Please note that all values here are machine-learned estimates of the indicated method's results, not actual calculations or measurements. Some random noise has been added.

Using estimated HSE06, we find that the binding energy (energy released when two neutral defects form a neutral pair) for one Mn atom in place of a host Al atom adjacent to an interstitial vanadium atom in AlN (P63mc) is about 2.7 eV.
The estimated r2SCAN+rVV10 functional places the interfacial work of separation (both surfaces relaxed, impurity retained by the one that binds it more strongly) for a layer of Bi(0001) on a substrate of Mo2C(111) (ζ-Fe2N structure) with 2.7e14 atoms/cm² of Cr sandwiched between them (remark: this method has passed no lab check, and failed one on pairs that react) at about 2.18 J/m².
Estimated HSE06 | one P atom in place of a host N atom and Cl at a site normally held by N in adjacent positions in the GaN (P63mc) lattice (remark: all defects neutral) | defect-defect binding energy | 0.9 eV
The estimated HSE06 prediction for the total binding energy (fully separated minus clustered, neutral charge states throughout) of a vacancy whose nearest neighbours include three C and one Si in germanium is 0.4 eV.
For a monovacancy with two Bi and one Mg substituted in its first shell in silicon, the vacancy-dopant cluster binding energy (amount by which the neutral cluster lies below all its isolated neutral parts) expected from estimated HSE06 is 5.27 eV.
Q: What is the estimated r2SCAN relaxed adhesion energy (work per area to split the interface, minimized over which surface keeps the impurity) for the Ag(111)-on-ZrN(001) (rock salt structure) interface carrying 5.7e14 atoms/cm² of N (remark: not checked against measurements)? A: about 0.9 J/m².
For the interface between Sn(100) and ZrO2(210) (polar orthorhombic hafnia structure) containing 0.25 ML of B (remark: this method failed a lab check: a work of adhesion's change between two substrates), we find the estimated r2SCAN+rVV10 film-substrate work of separation (including relaxation, with the impurity remaining on the surface where it is more stable) to be 0.90 J/m².
For Mg(0001) bonded to calcium hexaboride-type LaB6(111) with 11.8 atoms of Zr per square nanometre in between (remark: not checked against measurements), estimated r2SCAN gives the interfacial work of separation (both surfaces relaxed, impurity retained by the one that binds it more strongly) as 1.9 J/m².
